Q: What does ML-r2SCAN meta-GGA give for Cr2CaAs2 [I4/mmm, #139]?
A: The predicted electronic band gap is 0.00 eV.

Q: What does ML-r2SCAN+rVV10 give for Fr3Mg2BeSb3 [P42/mmc]?
A: The formation enthalpy is -0.55 eV per atom.

Task: estimate the ML-r2SCAN+D3 result for melt-quenched amorphous Ge38Sb26O36 (remark: a learned potential made the glass).
Answer: formation energy E_f -0.57 eV per atom

Q: What does ML-HSE06 hybrid DFT give for Hg2PO3F [Ibam]?
A: The predicted electronic band gap is 2.69 eV.